Learned estimates of DFT results for possibly hypothetical materials (not first-principles results)

formula, space group, functional, estimated bandgap energy [eV]
intermetallic NiZn5, P4/mmm, ML-r2SCAN+rVV10, 0.00